Estimated by a model fitted to DFT

With ML-r2SCAN+rVV10, we obtain for Pnma BaH2(001) on Pbam Pb3O4(110) a work of separation of 0.71 J/m².